Estimated by a model fitted to DFT

| compound | theory | remark | ideal work of separation [J m-2] |
|---|---|---|---|
| Fm-3m Cu(111) on Pm-3n Nb3Te(100) | ML-predicted r2SCAN+rVV10 | - | 3.03 |
| WS2 (0001) [P6_3/mmc] deposited on SrMg2Bi2 (0001) [P-3m1] | ML-predicted r2SCAN+rVV10 | - | 0.39 |
| BaTiO3 (110) [P4mm] deposited on CaO (100) [Fm-3m] | ML-predicted r2SCAN+rVV10 | - | 0.75 |
| PdSi (011) [Pnma] deposited on MoC (11-20) [P-6m2] | ML-predicted r2SCAN+rVV10 | - | 3.01 |
| OsAl2 (101) [I4/mmm] deposited on WS2 (0001) [P6_3/mmc] | ML-predicted r2SCAN+rVV10 | - | 0.63 |
| Cu3Au (111) on top of Sn-terminated Zr2SnC (0001) | ML-predicted r2SCAN+rVV10 | this method has passed no lab check, and failed one on pairs that react | 2.32 |
| Ca2SiO4 (100) [Pnma] deposited on GeO2 (101) [P4_2/mnm] | ML-predicted r2SCAN+rVV10 | - | 0.55 |
| ZrTe2 (0001) [P-3m1] deposited on IrO2 (101) [P4_2/mnm] | ML-predicted r2SCAN+rVV10 | - | 0.47 |
| Os (0001) on top of Ti-terminated PbTiO3 (100) | ML-predicted r2SCAN+rVV10 | this method failed a lab check: a work of adhesion's change between two substrates | 2.03 |
| TiAl3 (001) [I4/mmm] deposited on V2MoO8 (010) [Cmm2] | ML-predicted r2SCAN+rVV10 | this method failed a lab check: work of separation | 3.31 |
| TiGa3 (101) [I4/mmm] deposited on Si (100) [Fd-3m] | ML-predicted r2SCAN+rVV10 | this method failed a lab check: work of separation | 2.5 |
| Pmmn Cu3Sn(100) on Cmc21 Y3GaO6(110) | ML-predicted r2SCAN+rVV10 | this method failed a lab check: work of separation | 0.88 |
| Fm-3m LaH2(111) on P42/nmc ZrO2(001) | ML-predicted r2SCAN+rVV10 | this method failed a lab check: work of separation | 1.58 |
| Ni (111) on top of quartz-structured SiO2 (0001) | ML-predicted r2SCAN+rVV10 | this method failed a lab check: a work of adhesion's change between two substrates | 0.36 |
| RbSmO2 (0001) [R-3m] deposited on Ba2CaWO6 (101) [I4/m] | ML-predicted r2SCAN+rVV10 | - | 0.96 |
| Fm-3m ScS(100) on P-4m2 InGaP2(001) [zincblende (100)] | ML-predicted r2SCAN+rVV10 | this method failed a lab check: work of separation | 0.95 |
| I4/mmm WSi2(110) on F-43m ZnS(111)A | ML-predicted r2SCAN+rVV10 | this method failed a lab check: work of separation | 1.19 |
| Pm-3m MgPd(111) on I4/m Hf5Te4(110) | ML-predicted r2SCAN+rVV10 | - | 1.74 |
| Zr3Al3C5 (0001) [P6_3/mmc] deposited on ThGe (100) [Fm-3m] | ML-predicted r2SCAN+rVV10 | - | 2.04 |
| TiRu (100) [Pm-3m] deposited on Ti2C (100) [Fd-3m] | ML-predicted r2SCAN+rVV10 | - | 5.78 |
| MoP (10-11) [P-6m2] deposited on SrCaGe (001) [Pnma] | ML-predicted r2SCAN+rVV10 | this method failed a lab check: work of separation | 1.82 |
| Fe2B (001) [I4/mcm] deposited on Cr3C (011) [Pnma] | ML-predicted r2SCAN+rVV10 | - | 5.15 |
| Dy (10-10) [P6_3/mmc] deposited on ZnP2 (001) [P4_32_12] | ML-predicted r2SCAN+rVV10 | this method failed a lab check: work of separation | 2.28 |
| P4/mbm Nb3B2(110) on P42/ncm AuI(001) | ML-predicted r2SCAN+rVV10 | this method failed a lab check: work of separation | 1.56 |
| LaRu2 (110) [Fd-3m] deposited on Ir2P (100) [Fm-3m] | ML-predicted r2SCAN+rVV10 | - | 4.44 |
| Fe(110) on Y2Si2O7(111) (thortveitite structure) | ML-predicted r2SCAN+rVV10 | this method failed a lab check: a work of adhesion's change between two substrates | 1.1 |
| MoC (10-10) [P-6m2] deposited on InGaO3 (11-20) [P6_3/mmc] | ML-predicted r2SCAN+rVV10 | this method failed a lab check: work of separation | 1.82 |
| Pm-3m LaMg(100) on Pm-3m YbIn(100) | ML-predicted r2SCAN+rVV10 | - | 2.13 |
| AuSn (10-11) [P6_3/mmc] deposited on V2AlC (10-10) [P6_3/mmc] | ML-predicted r2SCAN+rVV10 | - | 1.75 |
| Mo (110) [Im-3m] deposited on As2Se3 (010) [P2_1/c] | ML-predicted r2SCAN+rVV10 | this method failed a lab check: work of separation | 2.5 |
| Pt (111) [Fm-3m] deposited on NbAs2 (001) [C2/m] | ML-predicted r2SCAN+rVV10 | - | 4.03 |
| Ba5Ta4O15 (0001) [P-3m1] deposited on CaSnF6 (11-20) [R-3] | ML-predicted r2SCAN+rVV10 | - | 0.52 |